Estimated by a model fitted to DFT

wurtzite GaN, Be_Ga-Co_i complex by ML-HSE06 -> stabilization energy of the pair in Be_Ga(-1) + Co_i(+1) → Be_Ga–Co_i(0) 1.15 eV
beta-Si3N4 in P63/m, Ga-on-Si substitution in the first coordination shell of substitutional Ga on the Si site by ML-HSE06 -> neutral binding energy 0.38 eV
α-Al2O3, 1NN complex of one Sn atom in place of a host Al atom with the H interstitial by ML-estimated HSE06 -> complex binding energy for total charge 0 1.74 eV
α-quartz SiO2 in P3221, single C atom replacing O immediately neighbouring the Li interstitial by surrogate HSE06 -> binding energy of the +1 complex -0.04 eV
c-Si, N_Si-Li_i pair by ML-HSE06 -> binding energy (Fermi level at the valence band's top) -0.15 eV
MgO in Fm-3m, Br at an O site next to a Mn_Mg substitution by ML-estimated HSE06 -> Fermi-level-dependent binding energy at mid-gap 0.41 eV
rutile SnO2, Mg on Sn's site next to a vacancy of Sn by ML-HSE06 -> charge-neutral pair binding energy 2.12 eV
monoclinic ZrO2, nearest-neighbor pair of carbon replacing an oxygen atom and barium in place of one zirconium atom by surrogate HSE06 -> binding energy (positive if they attract) (between neutral defects) 4.71 eV
C in Fd-3m, first-neighbour pair formed by the Ni_i defect and substitutional Ge on the C site by ML-HSE06 -> binding energy (positive if they attract) (Ge_C(0) + Ni_i(+1) → Ge_C–Ni_i(+1)) 0.11 eV
2H-MoS2, complex of strontium in place of one molybdenum atom and a carbon atom at an interstitial site by ML-HSE06 -> complex binding energy for total charge 0 2.08 eV
3C-SiC, S substituting for C next to W in place of one Si atom by surrogate HSE06 -> binding energy of the neutral pair 1.02 eV
polar orthorhombic HfO2 in Pca21, Al on Hf's site next to Lu on Hf's site by ML-HSE06 -> binding energy (positive if they attract) (Al_Hf(+1) + Lu_Hf(0) → Al_Hf–Lu_Hf(+1)) 1.28 eV
bulk 2H-WS2, B on W's site next to Cl on S's site by ML-estimated HSE06 -> complex binding energy, B_W(-2) + Cl_S(+1) → B_W–Cl_S(-1) 1.72 eV
ZnTe in F-43m, Cu_i-Li_i complex by surrogate HSE06 -> complex binding energy, Cu_i(-1) + Li_i(+1) → Cu_i–Li_i(0) 0.65 eV
HfZrO4 in Pc, Ca_Zr-Mg_Zr complex, an ordered alloy by ML-estimated HSE06 -> complex binding energy with E_F at mid-gap -0.53 eV
β-Ga2O3, Hf atom occupying a Ga site paired with I in place of one O atom by ML-HSE06 -> binding energy for Hf_Ga(+1) + I_O(+2) → Hf_Ga–I_O(+3) -0.93 eV